ML-PBEsol with spin–orbit coupling gives BiIn5Mg5 (R3m, rhombohedral) a resistivity at 300 K of 22.1 μΩ cm.
ML-r2SCAN meta-GGA gives Ca2AuSi2 (I-42m) a resistivity at 300 K of 37.8 μΩ cm.